Output of a DFT surrogate for real and hypothetical materials

pentatitanium trisilicide/c-BN (110) by ML-r²SCAN with HSE06 band edges (remark: this method failed a lab check) → φBn 3.12 eV
Nb3Ir/aluminum phosphide (110) by ML-r²SCAN with HSE06 band edges (remark: this method failed a lab check) → φBn 0.58 eV
LaIr5/aluminum nitride (10-10) by ML-r²SCAN with HSE06 band edges (remark: this method failed a lab check) → φBn 3.07 eV
TaPt2/SiGe (001) by ML-r²SCAN with HSE06 band edges (remark: this method failed a lab check) → φBn 0.77 eV